Estimates, from a fitted model

compound | ML-estimated electron affinity [electronvolts]
OH6NSnBr3 is 3.1
KHg4I9 is 4.0
Zn1.6Sn0.4N2 (P63mc) is 4.1
MgMnCu2SnS6 is 4.3
C3CdH4IO3S is 2.8
AlIn2H15C5Br4 is 2.6
BaCu2GeO4 is 3.0
Ge1.78Sn0.22Sb2Te5 is 4.2
CH6NSnBr0.2Cl2.8 is 3.4
SnP2H5I3O is 3.4
CdAg2SnS4 is 4.9
Zn0.6Sn1.4N2 is 4.4
RbCe3Te3HgN3 is 3.2
Rb3N is 1.8
Be0.1Ar0.9 (Fm-3m) is 0.57
SeCu2SnS4 (P31) is 4.7